Values estimated by a neural network for real and hypothetical materials (not first-principles results)

Br6 K2 Ti1 in Fm-3m (temperature: 300 K) was studied in ML-r2SCAN+rVV10, where its median lifetime (heat carriers) equals 1.7 ps.